Properties predicted by machine learning for possibly hypothetical materials

Task: estimate the ML-r2SCAN result for LaZr5Al3V3Re3 (space group P31m).
Answer: characteristic Debye temperature Θ 329 K

Q: What does ML-r2SCAN give for Ag2BeGeS4 (space group I-42m)?
A: The characteristic Debye temperature Θ is 287 K.

Q: What does ML-r2SCAN+rVV10 give for MgCd7Hg2Se8S2 (space group P-1)?
A: The characteristic Debye temperature Θ is 173 K.

Q: What does ML-r2SCAN give for LaYAl4In2 (space group Pmm2)?
A: The characteristic Debye temperature Θ is 321 K.

Q: What does ML-r2SCAN give for Ru2VIn (space group P4/mmm)?
A: The characteristic Debye temperature Θ is 412 K.

Q: What does ML-r2SCAN give for MnSn7O16 (space group R-3)?
A: The characteristic Debye temperature Θ is 569 K.

Task: estimate the ML-r2SCAN result for ordered CuIn0.5Ga1.5 (space group P-4m2).
Answer: characteristic Debye temperature Θ 283 K

Task: estimate the ML-r2SCAN+U result for Mn3CrO6 (space group R-3).
Answer: characteristic Debye temperature Θ 647 K

Q: What does ML-r2SCAN give for Y3Ga5 (space group Cmcm)?
A: The characteristic Debye temperature Θ is 318 K.

Task: estimate the ML-r2SCAN result for Pu3ScZnGa2Sn6 (space group Pmma).
Answer: characteristic Debye temperature Θ 245 K

Task: estimate the ML-r2SCAN result for Hf5VC6 (space group C2/m).
Answer: characteristic Debye temperature Θ 592 K

Task: estimate the ML-r2SCAN result for VCr5Cu3Mo (space group P3m1).
Answer: characteristic Debye temperature Θ 465 K

Q: What does ML-r2SCAN give for Fe2NiHf6 (space group Fmmm)?
A: The characteristic Debye temperature Θ is 265 K.

Q: What does ML-r2SCAN+rVV10 give for K2NaLaMg3S6 (space group P3)?
A: The characteristic Debye temperature Θ is 322 K.

Task: estimate the ML-r2SCAN result for La6CuIn2 (space group P-62m).
Answer: characteristic Debye temperature Θ 166 K

Q: What does ML-r2SCAN give for TiAuCu2 (space group I4/mmm)?
A: The characteristic Debye temperature Θ is 306 K.

Task: estimate the ML-r2SCAN+rVV10 result for PSe2 (space group R3m).
Answer: characteristic Debye temperature Θ 194 K

Task: estimate the ML-r2SCAN result for Al10V15Mo6W9 (space group Pmma).
Answer: characteristic Debye temperature Θ 431 K

Q: What does ML-r2SCAN give for Eu3Ti3V12In (space group C2/m)?
A: The characteristic Debye temperature Θ is 270 K.

Task: estimate the ML-r2SCAN result for PdO2 (space group Fm-3m).
Answer: characteristic Debye temperature Θ 462 K

Q: What does ML-r2SCAN give for K2SrVIn5O12 (space group P2_1)?
A: The characteristic Debye temperature Θ is 370 K.

Task: estimate the ML-r2SCAN result for ordered Mg2Si0.5Ge0.5 (space group P4/mmm).
Answer: characteristic Debye temperature Θ 520 K

Task: estimate the ML-r2SCAN result for Ca2Pd6Sn (space group P-3m1).
Answer: characteristic Debye temperature Θ 222 K

Task: estimate the ML-r2SCAN result for Ba3AuN3 (space group P6_3/m).
Answer: characteristic Debye temperature Θ 207 K

Task: estimate the ML-r2SCAN result for Sr4MgNb3O12 (space group Im-3m).
Answer: characteristic Debye temperature Θ 580 K

Q: What does ML-r2SCAN give for ZnP2S6 (space group C2/c)?
A: The characteristic Debye temperature Θ is 314 K.

Task: estimate the ML-r2SCAN result for Zn3Ni9Pd8Pt12 (space group Pmmm).
Answer: characteristic Debye temperature Θ 320 K

Q: What does ML-r2SCAN give for TaP3 (space group Imm2)?
A: The characteristic Debye temperature Θ is 497 K.

Task: estimate the ML-r2SCAN result for Li2TaGa (space group F-43m).
Answer: characteristic Debye temperature Θ 319 K

Task: estimate the ML-r2SCAN result for ThNi2P2 (space group Cmcm).
Answer: characteristic Debye temperature Θ 356 K

Q: What does ML-r2SCAN give for MgAg4Al2 (space group R-3m)?
A: The characteristic Debye temperature Θ is 260 K.

Task: estimate the ML-r2SCAN+rVV10 result for Ca2YNaSe4 (space group P2/m).
Answer: characteristic Debye temperature Θ 318 K